Surrogate-model predictions for real and hypothetical materials

Q: What does ML-r2SCAN+rVV10 give for monolayer α-In2Se3 (tetrahedral In down) on IrO2(110)?
A: The unrelaxed work of separation W$_{sep}$ is 1.08 J/m^2.

Q: What does ML-r2SCAN+rVV10 give for a RuAl(110) contact to ZrS$_{3}$ monolayer?
A: The unrelaxed work of separation W$_{sep}$ is 3.35 J/m^2.

Task: estimate the ML-r2SCAN+rVV10 result for a Pd(100) contact to SnO monolayer.
Answer: unrelaxed work of separation W$_{sep}$ 2.52 J/m^2

Task: estimate the ML-r2SCAN+rVV10 result for monolayer BiOI on Cu3Au(111).
Answer: unrelaxed work of separation W$_{sep}$ 0.47 J/m^2